# Surrogate-model predictions for materials that may not exist (not simulated directly)

Ga$_3$Cu$_7$Ag$_2$ in P4mm was studied in ML-r2SCAN meta-GGA, where its electrical resistivity at 300 K equals 7.6 micro-ohm cm. MoZr$_3$N$_5$ in Cmcm was studied in ML-PBEsol with spin–orbit coupling, where its electrical resistivity at 300 K equals 96 micro-ohm cm.